Rough figures, taken from calculations and perturbed at random.

For a system consisting of Ge on (001)-oriented Si$_{0.25}$Ge$_{0.75}$ with Pb occupying Ge or Si lattice sites at the interface (1.59×10¹⁴ atoms/cm²) (remark: the alloy is an ordered stand-in), the approximate r2SCAN substitutional impurity energy on the silicon site in the sixth atomic plane of Si$_{0.25}$Ge$_{0.75}$, referenced to the principal interface site is about -0.06 eV.
According to approximate HSE06, the (2−/0) defect level above the top of the valence band for F on O's site next to Y on Ge's site in α-quartz GeO2 (P3121) equals about 4.7 eV.
Our approximate PBE0 estimate of the pair binding energy (F$_{O}^{+}$ + Mg$_{Hf}^{2-}$ ⇌ (F$_{O}$-Mg$_{Hf}$)$^{-}$, positive means attraction) for a F–Mg defect pair (F$_{O}$–Mg$_{Hf}$) in hafnium(IV) oxide (Pca2$_{1}$) is 0.95 eV.
The value we adopt for the approximate r2SCAN (VASP, relaxed) change in electron Schottky barrier height of the Ga-on-Ge substitution with 8 Ti and 1 Ge neighbours in the film of the a-Ti$_{0.50}$Ge$_{0.50}$-on-Ge contact (site 11, sample 1) is 0.03 eV.
In approximate r2SCAN+rVV10 with HSE06 band edges, the conduction-band edge of SnS above that of In$_{2}$Se$_{3}$-down associated with monolayer SnS stacked on monolayer In2Se3-down is about 1.01 eV.
